Read every value below as a machine-learned estimate of what the stated method would give, not as a calculation or measurement. Some random noise has been added.

Note on the defect in silicon made by adding one Au atom in an interstitial position to a vacancy decorated with two Se on adjacent substitutional sites (remark: all defects neutral): incremental interstitial binding energy with estimated HSE06 is 3.90 eV.
Note on an added B atom on top of the layer in the first coordination shell of the N_Mo substitutional defect in monolayer MoTe2: neutral-pair binding energy (positive when the pair is more stable than its separate neutral parts) with estimated HSE06 is 3.0 eV.
The estimated r2SCAN+rVV10 functional places the relaxed adhesion energy (work per area to split the interface, minimized over which surface keeps the impurity) for Ru(0001) on rutile-type SnO2(110) with 4.7 atoms/nm² of F between them (remark: this method failed a lab check: a work of adhesion's change between two substrates) at 2.4 J/m2.
Here the segregation energy (energy change on moving the dopant from inside the semiconductor to its most stable interface site) for Mo at an interstitial site sitting between the Al (fcc) film and the SiGe(001) surface (remark: an idealized interface) is given by estimated r2SCAN as -2.80 eV.
This section concerns an interface between NiGe and Ge(001) containing interstitial F (remark: an idealized interface), whose interfacial segregation energy in estimated r2SCAN is -1.10 eV.
The estimated HSE06 number for the neutral binding energy (referenced to the two isolated neutral defects, positive if pairing is favoured) of a defect pair in Ge with the C interstitial next to the Au_i defect is 1.3 eV.
Modelling the defect in Ge made by adding the Fe_i defect to the P2V complex with estimated HSE06, one finds that the interstitial binding energy (relative to the existing neutral cluster and a distant neutral interstitial, positive if bound) is 3.7 eV.
For germanium containing one Au atom in an interstitial position attached to the dopant-decorated vacancy Te4V, we find the estimated HSE06 attachment energy (one extra neutral interstitial joining a neutral cluster, positive if bound) to be 0.8 eV.
In estimated HSE06, the neutral-state binding energy associated with one Fe atom adsorbed on the sheet in the first coordination shell of a single Si atom replacing S in monolayer MoS2 is about 2.61 eV.
